ML estimates for materials that may not exist (not first-principles results).

When a neutral Ga vacancy in Cu2GaAlS4 in I-42m (Ga-rich) is calculated with ML-r2SCAN+rVV10, the defect formation enthalpy ΔHf is 3.10 eV.